These calculated values have been blurred a little, so none is exact

We ran approximate HSE06 on a single Cl atom replacing O and the Hf-on-Ga substitution on neighbouring sites in beta-Ga2O3 (remark: the host may rearrange around Cl_O–Hf_Ga(0); at or just beyond a band edge in HSE06) and found that its ε(+2/0) referenced to the valence band edge is 4.5 eV.

We ran approximate HSE06 on Ca on Ga's site next to Mn on Ga's site in wurtzite GaN and found that its binding energy of the pair in charge state +1 is 1.23 eV.

When Si-site P with an adjacent Si vacancy in fluorite-type NiSi2 is calculated with approximate r2SCAN, the activation energy for migration (in all three dimensions) is 1.56 eV.

When substitutional Ta on the W site immediately neighbouring P at a site normally held by Se in bulk 2H-WSe2 is calculated with approximate HSE06, the complex binding energy with E_F at mid-gap is -0.54 eV.

When the S_O-Y_Hf pair in monoclinic HfO2 (P21/c) is calculated with approximate HSE06 (remark: a level of S_O–Y_Hf may be missing), the energy lowering upon pairing, S_O(+2) + Y_Hf(-1) → S_O–Y_Hf(+1) is 1.02 eV.

We ran approximate HSE06 on Ti-site Ge with an adjacent Ti vacancy in charge state -4 in TiO2 (rutile) and found that its migration barrier (along [0 0 1]) is 1.43 eV.

We ran approximate HSE06 on a phosphorus atom occupying a silicon site next to a vacant oxygen site in alpha-quartz SiO2 (P3221) and found that its 0/-1 thermodynamic level below the CBM is 1.95 eV.

When a complex of a hydrogen atom at an interstitial site and a hydrogen interstitial in hexagonal La2O3 is calculated with approximate HSE06, the binding energy (positive if they attract) (Fermi level at the conduction band's bottom) is -0.08 eV.